formula & theory & valence band lineup (WO3 measured from PbTiO3) [eV] \\
\hline
tetragonal tungsten trioxide (001) on top of tetragonal lead titanate (100) & ML-r²SCAN+rVV10 with HSE06 band edges & -2.02 \\